Machine-learning estimates for known or invented materials (not calculations).

Ti3Mg4Al (112) surface in Pmmm, orthorhombic
functional: ML-RPBE
DFT-RPBE adsorption energy E_ads of H: -0.88 eV

TiCoZn in Pnma, (100) surface
functional: ML-RPBE
DFT-RPBE adsorption energy E_ads of H: -0.53 eV

Hf5TiIn4 in P4/mmm, (001) surface
functional: an ML model of the study of adsorption in HSE06 (starting from r²SCAN's structures)
HSE06 adsorption energy of S: -3.58 eV

platinum monobismuthide (PtBi) in Cmm2, orthorhombic, (331)-oriented surface
functional: an ML model of the study of adsorption in HSE06 (starting from r²SCAN's structures)
E_ads of CO (HSE06): -1.07 eV

MnCoNiGe (114) surface in I-4m2, tetragonal
functional: ML-r2SCAN
adsorption energy E_ads of F at the r2SCAN level: -0.95 eV

Hf3O2 in R-3c, (11-23) surface
functional: an ML model of the study of adsorption in HSE06 (starting from r²SCAN's structures)
HSE06 adsorption energy of H: -1.20 eV

niobium phosphide (NbP) in I41md, tetragonal, (103)-oriented surface
functional: ML-r2SCAN
adsorption energy E_ads of O at the r2SCAN level: -1.77 eV

Zr7Cr9N16 (10-14) surface in R-3m, rhombohedral
functional: ML-RPBE
DFT-RPBE adsorption energy E_ads of H: -0.60 eV

TiVC2 (10-14) surface in P-3m1, trigonal
functional: ML-r2SCAN
adsorption energy E_ads of O at the r2SCAN level: -0.21 eV

Sr3AuC in Pm-3m, (110) surface
functional: ML-r2SCAN
E_ads of NH3 (r2SCAN): -0.76 eV

Ca2MgNi3As4 (110) surface in P-4m2, tetragonal
functional: an ML model of the study of adsorption in HSE06+D4 (starting from r²SCAN's structures)
HSE06+D4 adsorption energy of hydrogen: -0.44 eV

monoclinic tungsten diphosphide (310) surface
functional: ML-RPBE
DFT-RPBE adsorption energy E_ads of H: -0.27 eV

ordered Tm2Sn0.5Ge0.5RuRh (111) surface in P2/m, monoclinic
functional: ML-RPBE
DFT-RPBE adsorption energy E_ads of N: -0.92 eV

Hf5NiBr3 (10-10) surface in P63/mcm, hexagonal
functional: ML-r2SCAN
adsorption energy E_ads of O at the r2SCAN level: -2.70 eV

aluminum arsenide (AlAs) in F-43m, cubic, (110)-oriented surface
functional: an ML model of the study of adsorption in HSE06+D4 (starting from r²SCAN's structures)
CO adsorption energy (HSE06+D4): -0.66 eV

RhPd2Au3Pt4 in Amm2, (001) surface
functional: an ML model of the study of adsorption in HSE06+D4 (starting from r²SCAN's structures)
CO adsorption energy (HSE06+D4): -1.14 eV

Ti2Hg2N (0001) surface in P-3m1, trigonal
functional: an ML model of the study of adsorption in HSE06+D4 (starting from r²SCAN's structures)
HSE06+D4 adsorption energy of hydrogen: 0.26 eV

Co4Sn (001) surface in P2/m, monoclinic
functional: an ML model of the study of adsorption in HSE06 (starting from r²SCAN's structures)
E_ads of OH (HSE06): 0.50 eV

ZnNb35O36 (001) surface in Pmmm, orthorhombic
functional: an ML model of the study of adsorption in HSE06+D4 (starting from r²SCAN+rVV10's structures)
HSE06+D4 adsorption energy of sulfur: -2.62 eV

MnFe3Si8 (001) surface in P4/mmm, tetragonal
functional: an ML model of the study of adsorption in HSE06 (starting from r²SCAN's structures)
E_ads of CH3 (HSE06): 0.10 eV

Cs2TiW3O12 (0001) surface in R-3m, rhombohedral
functional: an ML model of the study of adsorption in HSE06+D4 (starting from r²SCAN's structures)
NH3 adsorption energy (HSE06+D4): -1.30 eV

Ti3Se (001) surface in Cmcm, orthorhombic
functional: an ML model of the study of adsorption in HSE06+D4 (starting from r²SCAN's structures)
HSE06+D4 adsorption energy of oxygen: -3.71 eV

Mg7Si (0001) surface in P-6m2, hexagonal
functional: ML-r2SCAN
adsorption energy E_ads of S at the r2SCAN level: -2.11 eV

Ir2AsO5 (10-1) surface in P2/m, monoclinic
functional: ML-r2SCAN
adsorption energy E_ads of H at the r2SCAN level: -0.69 eV

magnesium aluminate (MgAl2O4) in Fd-3m, cubic, (100)-oriented surface
functional: an ML model of the study of adsorption in HSE06 (starting from r²SCAN's structures)
E_ads of NH3 (HSE06): -1.22 eV

Sc4Te4Se (001) surface in C2/m, monoclinic
functional: ML-r2SCAN
E_ads of COOH (r2SCAN): -1.09 eV

Pd2MnNi3 (01-15) surface in R-3m, rhombohedral
functional: ML-RPBE
DFT-RPBE adsorption energy E_ads of N: -0.10 eV

TaAg4Be (113) surface in P4/nmm, tetragonal
functional: ML-r2SCAN
adsorption energy E_ads of F at the r2SCAN level: -1.90 eV

Ti4VIr3 (111) surface in Pmmm, orthorhombic
functional: an ML model of the study of adsorption in HSE06+D4 (starting from r²SCAN's structures)
H2O adsorption energy (HSE06+D4): -1.12 eV

Rh6CuZn5 (010) surface in Cmmm, orthorhombic
functional: ML-RPBE
DFT-RPBE adsorption energy E_ads of H: -0.46 eV

Ni3Pt13Ti2 in Cmmm, (313) surface
functional: ML-RPBE
DFT-RPBE adsorption energy E_ads of H: -0.42 eV

KAu4Sn2 (101) surface in I-4c2, tetragonal
functional: ML-r2SCAN
adsorption energy E_ads of H at the r2SCAN level: -0.19 eV